Machine-learning estimates, not calculations

Tc(10-11) (P63/mmc) grown on Ac(100) (Fm-3m) was studied in surrogate r2SCAN+rVV10, where its work of separation equals 3.01 J/m².
NbO(100) (Pm-3m) grown on PbSe(110) (Fm-3m) was studied in surrogate r2SCAN+rVV10 (remark: this method failed a lab check: work of separation), where its work of separation equals 1.73 J/m².
Within surrogate r2SCAN+rVV10, the V-terminated SrVO3(001)/W(110) interface (remark: this method has passed no lab check, and failed one on pairs that react) is found to have a work of separation of 3.13 J/m².
Within surrogate r2SCAN+rVV10, Fm-3m TaN(100) on I4/mcm Mo5Si3(101) is found to have a work of separation of 3.18 J/m².
Pr2O3(0001) (P-3m1) grown on KDyS2(0001) (R-3m) was studied in surrogate r2SCAN+rVV10, where its work of separation equals 0.42 J/m².
Within surrogate r2SCAN+rVV10, SrNb4O6(001) (P4/mmm) grown on TiC(100) (Fm-3m) is found to have a work of separation of 2.57 J/m².
Pnma ZrPtGe(100) on Fd-3m ZrW2(100) was studied in surrogate r2SCAN+rVV10, where its work of separation equals 4.2 J/m².
CsH(100) (Fm-3m) grown on RuTe2(100) (Pa-3) was studied in surrogate r2SCAN+rVV10, where its work of separation equals 0.35 J/m².
Within surrogate r2SCAN+rVV10, Pt3Sn(111) on HfO2(110) (polar orthorhombic hafnia structure) (remark: this method failed a lab check: a work of adhesion's change between two substrates) is found to have a work of separation of 1.5 J/m².
Within surrogate r2SCAN+rVV10, ZnTe(100) (F-43m) grown on BaHCl(001) (P4/nmm) is found to have a work of separation of 0.45 J/m².
TaSi2(0001) (P6422) grown on WN(10-12) (P-6m2) was studied in surrogate r2SCAN+rVV10, where its work of separation equals 4.42 J/m².
FePt(101) (P4/mmm) grown on Sr2NI(0001) (R-3m) was studied in surrogate r2SCAN+rVV10 (remark: this method failed a lab check: work of separation), where its work of separation equals 0.32 J/m².